These calculated values have been blurred a little, so none is exact

Compound & Space group & System & Method & Reaction energy gain for F_O(+1) + La_Al(0) → F_O–La_Al(+1) [eV] \\
\hline
alpha-Al2O3 & R-3c & fluorine substituting for oxygen next to a lanthanum atom occupying an aluminum site & approximate HSE06 & 0.1 \\